Surrogate-model predictions

compound  theory  remark  W_sep [J/m²]
P63/mmc Lu(0001) on P63/mmc Ti(10-10)  surrogate r2SCAN+rVV10  -  3.45
AlP(100) with a MgPd(111) overlayer  surrogate r2SCAN+rVV10  this method failed a lab check: work of separation  2.43
Na(110) on top of Ga-terminated Ti2GaC(0001) (211 MAX structure)  surrogate r2SCAN+rVV10  this method has passed no lab check, and failed one on pairs that react  1.26
P4/mmm FePt(001) on I4/mcm CuAl2(211)  surrogate r2SCAN+rVV10  -  4.53
Nb(110) on top of BaF2(111) (fluorite structure)  surrogate r2SCAN+rVV10  this method failed a lab check: a work of adhesion's change between two substrates  0.71
I-4 Ti3Ge(110) on P-6m2 WC(11-20)  surrogate r2SCAN+rVV10  -  4.45
Bi4Si3O12(100) with a LaBi(100) overlayer  surrogate r2SCAN+rVV10  this method failed a lab check: work of separation  1.57
P63/mmc Cr2AlC(0001) on Fm-3m YSe(100)  surrogate r2SCAN+rVV10  -  2.12
V(100) with a fcc Co(100) overlayer  surrogate r2SCAN+rVV10  -  4.54
Ta(100) with a Mo3Ge(100) overlayer  surrogate r2SCAN+rVV10  -  4.8
Ir(001) on top of NaF(110) (rock salt structure)  surrogate r2SCAN+rVV10  this method failed a lab check: a work of adhesion's change between two substrates  0.72
LaSe(100) with a Ba2Nb5O9(001) overlayer  surrogate r2SCAN+rVV10  -  2.4
In(110) with a PtCoO2(01-12) overlayer  surrogate r2SCAN+rVV10  -  1.64
CuPN2(110) with a Ba3P4(010) overlayer  surrogate r2SCAN+rVV10  -  1.27
RbO(001) with a Ti2AlC(0001) overlayer  surrogate r2SCAN+rVV10  this method failed a lab check: work of separation  0.3
Ta5Si3(110) with an Ag(110) overlayer  surrogate r2SCAN+rVV10  -  2.87